Predictions of a model fitted to DFT for known or invented materials (not first-principles results).

## (310) Mn2O6Se surface in C2/c
ML-r2SCAN meta-GGA results
ionization potential: 6.66 eV

## SmCoGe in Pnma, (101) surface
ML-r2SCAN meta-GGA results
work function: 2.73 eV

## yttrium niobate in P-1, titanium-on-niobium substitution, Δμ at the growth limit of lowest defect ΔHf
ML-r2SCAN with HSE06 band edges results
remark: further charges may be stable
formation energy with Fermi level in mid gap: -0.36 eV

## PdGe2O6 in Pbcn, (130) surface
ML-r2SCAN meta-GGA results
ionization potential: 7.40 eV

## NdSiSbO6 in P312
ML-HSE06 hybrid DFT results
static permittivity: 12.9

## (101) magnesium hydroxide surface in Pnma, from the bulk band edges
ML-HSE06 hybrid DFT results
ionization potential: 6.77 eV

## amorphous Si75Zr25 oxynitride with 62% N
ML-r2SCAN with HSE06's shift results
remark: a learned potential made the glass; this method failed a lab check
estimated Tauc gap: 3.62 eV

## AlMgYSe4 in Imma, cobalt-on-aluminum substitution, Δμ at the growth limit of lowest defect ΔHf
ML-r2SCAN+rVV10 with HSE06 band edges results
remark: further charges may be stable
formation energy with Fermi level in mid gap: 1.01 eV

## Ca8Al27Si9Rh12 in I-4
ML-r2SCAN meta-GGA results
shear modulus: 67 GPa

## Mo3Nb on amorphous SiO2
ML-r2SCAN meta-GGA results
remark: a learned potential made the glass; this method failed a lab check
effective work function: 3.96 eV

## Ge2Ga5 in C2/c
ML-r2SCAN meta-GGA results
plasma frequency: 5.92 eV

## (312) ZnYW6 surface in Pm-3
ML-r2SCAN meta-GGA results
work function: 3.76 eV

## RhCuHfCO6 in I4/m
ML-PBEsol+U results
electronic permittivity: 6.47

## ZnSrBa in P4/nmm, zinc vacancy hopping, path: the easiest
ML-r2SCAN on a learned potential's paths results
migration barrier: 1.04 eV

## Zr4BiSi in I4mm
ML-r2SCAN meta-GGA results
shear modulus: 58 GPa

## (113) PtIr5W2 surface in Amm2
ML-BEEF-vdW, on RPBE's structures results
adsorption energy of H by BEEF-vdW: -0.53 eV

## La2Rh3AgSb4 in P-4m2, (112) surface
ML-r2SCAN meta-GGA results
surface energy: 0.86 J/m²

## CaZn2Si2 in I4/mmm, neutral Ca vacancy, Ca-rich
ML-r2SCAN meta-GGA results
defect formation energy: 2.37 eV

## melt-quenched amorphous Sr0.51Si0.41Ti0.08Ox
ML-r2SCAN meta-GGA results
remark: a learned potential made the glass
formation energy: -3.20 eV/atom

## PtSi3As2 in P1, Ga on As's site, in the growth that favours it most
ML-r2SCAN with HSE06 band edges results
remark: further charges may be stable
formation energy with Fermi level in mid gap: 1.19 eV

## TcSr2LiN4 in P2_1/m, magnesium-on-lithium substitution, Δμ at the growth limit of lowest defect ΔHf
ML-r2SCAN+rVV10 with HSE06 band edges results
remark: further charges may be stable
formation energy with Fermi level in mid gap: -0.71 eV

## FeTe2O5 in Pbcn, Sb on Te's site
ML-HSE06 hybrid DFT results
remark: further charges may be stable
transition level above valence band (0/-1): 0.75 eV

## Fr2RbGaF6 in Fm-3m
ML-r2SCAN meta-GGA results
mean electron mass: 0.42 electron masses

## titanium dioxide (112) [I4_1/amd]/cubic platinum diphosphide (100) junction
ML-r2SCAN+rVV10 with HSE06 band edges results
valence offset (film less substrate): -2.60 eV